Estimates, from a fitted model

Columns: ML-estimated band gap [eV]; ML-estimated Debye temperature [K]; ML-estimated melting point [K]; ML-estimated thermal conductivity k [W/(m K)]
monoclinic LiTa3S0.64O7.36 (C2/c, monoclinic) 3.15, 390, 1690, 2.50
Ag2GeMgS4 2.73, 250, 1169, 0.66
KSr0.04Eu0.96S2 1.87, 240, 1546, 2.34
Cu2Mo3O8 0.56, 470, 1439, 3.91
Ag3LaI6 2.70, 110, 788, 0.242
AgAl4GaO8 4.70, 560, 1780, 3.92
Ga6O10Pb 4.01, 420, 1631, 3.43
Mg3As1.95Al0.05 2.06, 320, 1602, 3.16
Ag2W0.06Mo0.94O4 3.35, 190, 1018, 0.87
Eu3Ge2Li2Se8 1.98, 200, 1191, 1.21
cadmium peroxide 3.62, 370, 1272, 5.7
Li0.6Y0.4N3 4.35, 380, 752, 2.39
PbZr0.1Ti0.9O3 3.71, 310, 1390, 1.98
Fe1.9Cu0.1O3 2.20, 560, 1685, 9.4
Cs2AgBi0.95Sb0.05Cl6 2.73, 160, 803, 0.400
Ga0.796In0.204As0.1Sb0.9 0.53, 260, 915, 5.5
trigonal Ge0.89V0.11S2 (P-3m1, trigonal) 2.25, 230, 1035, 2.93
orthorhombic O8Sr3Ta2 (Cmce, orthorhombic) 4.79, 350, 2037, 1.90
BaCFKO3 6.29, 300, 1297, 1.37
La2Bi6CO14 3.12, 260, 1368, 0.85
rhombohedral CsYTe2.97W0.03O8 (R-3, rhombohedral) 3.40, 240, 1171, 1.07
KSe2Y 3.27, 260, 1719, 3.20
Mg0.19Zn0.81O 3.66, 450, 2099, 16.2
OPSb 1.79, 250, 835, 5.1